Machine-learning estimates, not calculations

surrogate HSE06 run on 4H-CSi, pair made of Bi replacing C and a F interstitial defect finished: binding energy for (Bi_C-F_i)⁺ from Bi_C²⁺ + F_i⁻ (> 0 is attractive) = 1.71 eV